Estimates, from a fitted model

For each compound: ML-estimated Debye temperature θ_D [K]; ML-estimated volume per atom V₀ [Å³]; ML-estimated point of fusion [kelvin]; ML-estimated formation enthalpy [eV/atom]
CuIr2Te3.32S0.68 is 171 22.1 1200 -0.30
CrMo3S6 is 395 16.43 1500 -0.9
PbS2 is 206 23.6 1000 -0.36
CeV10FeSn2Se22 is 255 20.9 1400 -0.9
TaZrTiN3 is 598 10.75 3000 -1.6
tetragonal Sn3Os (P4_2/mnm) is 265 21.9 1400 -0.07
CdCs3Cl5 is 136 35.1 850 -2.0
LuGe3Ru is 278 17.92 1400 -0.57
KF2Pt is 215 16.78 890 -1.9
Pt6CaSr5As6 is 230 23.1 1500 -1.1
Os2EuGe2 is 243 18.53 1900 -0.42
SrSiP is 351 24.6 1600 -0.8
Re7In3 is 281 16.49 2100 0.17
PtAsYb is 207 19.51 1700 -1.2
hexagonal FeLiBP2O11 (P6_122) is 455 12.20 840 -2.1
AlZr2N is 537 16.01 2400 -1.2
Zn3AlLaCs6Sb6 is 149 38.0 1100 -0.62
GeO7I2 is 275 14.66 750 -0.74
orthorhombic CaGe2B2O8 (Pnma) is 570 11.03 1500 -2.5
Sr2Fe3As2O2 is 287 16.65 1600 -1.4
Nb1.48Ru0.52 is 395 16.70 2200 -0.23
ReNbGe is 317 15.59 2200 -0.34
tetragonal Ir2In2Er (P4/nmm) is 203 20.1 1800 -0.55
MgPrCsSe3 is 177 32.3 1500 -1.8